Properties predicted by machine learning for known or invented materials (not simulated directly)

According to ML-r2SCAN+rVV10 with HSE06 band edges, the point defect Baᵢ in strontium magnesium arsenide (Sr₂MgAs₂) (space group Cmc2₁, no. 36) (Δμ at the growth limit of lowest defect ΔHf) (remark: further charges may be stable) has a formation energy with Fermi level in mid gap of 1.7 eV.
According to ML-r2SCAN, magnesium nickel oxide (Mg₃NiO₄) (space group Cmmm, no. 65) (300 K) has an isotopically pure lattice thermal conductivity of 32 W/(m K).
At the ML-r2SCAN+U level, Cs2Np2V4Ni3PdO22 (space group P3m1) shows a hole mass of 15 m_e.
According to ML-r2SCAN, the point defect V_{Ta} (q = 0) in Ta-Pd compound TaPd₃ (space group Pmmn, no. 59) (Ta-rich chemical potentials) has a formation energy of 3.0 eV.
At the ML-r2SCAN with hybrid band edges level, amorphous Lu0.9Al0.1O1.5 on monolayer WS2 (remark: a learned potential made the glass; this method failed a lab check) shows an electron barrier of 2.8 eV.
According to ML-G0W0 with spin-orbit coupling, calcium mercury oxide (Ca₃HgO₄) (space group R3̄, no. 148) has an estimated band gap of 3.1 eV.
At the ML-HSE06 + spin-orbit coupling level, InAs0.1875P0.3125Sb0.5/GaSb on In0.9375Ga0.0625As(001) (remark: this method failed a lab check) shows an electron barrier from the first layer into the second of 0.5 eV.
At the ML-r2SCAN+rVV10 with HSE06 band edges level, Rb₂O(100) grown on Al₄C₃(0001) shows a valence offset (film less substrate) of 1.4 eV.
According to ML-HSE06, the point defect Sn_{In} in ordered In₀.₇₅Ga₀.₂₅As (space group P4̄3m, no. 215) (remark: further charges may be stable) has a transition level above valence band (+1/0) of 0.6 eV.
According to ML-HSE06, Si₀.₈₅Sc₀.₁₅O₁.₄₂N₀.₃₃ glass (remark: a learned potential made the glass) has an estimated gap with tail states of 4.6 eV.
According to an ML model of the study of adsorption in HSE06 (starting from r2SCAN's structures), the (100) RhP₃O₉ surface (space group C2/c, no. 15) has an adsorption energy of NH3 by HSE06 of -2.3 eV.
According to ML-r2SCAN+rVV10, the interface between Zn(0001) and PtCoO₂(112̄0) (remark: this method failed a lab check) has a work of separation of 1.8 J/m².